Calculated results with some random noise added

[approximate HSE] alpha-Al2O3, Zn_Al: (+1/0) defect level above the top of the valence band = -0.03 eV
[approximate HSE] α-quartz SiO2, Mg_Si (remark: the host may rearrange around Mg_Si(0)): (0/−1) defect level above the top of the valence band = 2.39 eV
[approximate HSE] orthorhombic HfO2 (Pca21, orthorhombic), Si_Hf–Ta_Hf center: (+1/−1) defect level above the top of the valence band = 5.01 eV
[approximate HSE] beta-Ga2O3, Si_Ga–H_i center: (+2/0) defect level above the top of the valence band = 3.4 eV